Read every value below as a machine-learned estimate of what the stated method would give, not as a calculation or measurement. Some random noise has been added.

We consider a vacant aluminum site adjacent to aluminum-site zirconium (Va_{Al}–Zr_{Al}) in rhombohedral perovskite lanthanum aluminate, for which the ML-predicted HSE06 E_b for neutral pair from neutral constituents (positive means attraction) is about 3.8 eV.
Estimated segregation energy (minimum dopant energy over interface sites minus its energy within the semiconductor) for the Ti_i defect where CuAl meets Si (111) (remark: an idealized interface) (ML-predicted r2SCAN): -2.29 eV.
Our ML-predicted HSE06 estimate of the binding energy (positive if they attract) (between neutral defects) for the boron-nickel pair (B_i–Ni_Si) in zinc-blende Si0.5Ge0.5 (F-43m, an ordered alloy) is 3.2 eV.
When Zn on a lattice site neighboring interstitial Ag in diamond-cubic germanium is treated with ML-predicted HSE06, the association energy (neutral pair from neutral constituents, positive = bound) is about 1.50 eV.
Modelling Al at a site normally held by Ge at the interface between Ag and Ge (111) (remark: an idealized interface) with ML-predicted r2SCAN, one finds that the solute segregation energy (energy with the dopant at its preferred interface site less that with it in the semiconductor) is -0.1 eV.
Q: What is the ML-predicted r2SCAN segregation energy per dopant atom for the Si_Ge substitutional defect at the plane of contact between NbB and Ge (111) (remark: an idealized interface)? A: about -0.2 eV.
